Surrogate-model predictions

Within ML-r2SCAN+rVV10, hexagonal Zr₅Si₃(101̄0) on rhombohedral barium titanate (112̄0) (remark: this method failed a lab check: work of separation) is found to have a W_sep of 2.42 J m-2. Im-3m Fe(110) on P63/mmc Na3P(0001) was studied in ML-r2SCAN+rVV10 (remark: this method failed a lab check: work of separation), where its W_sep equals 0.71 J m-2.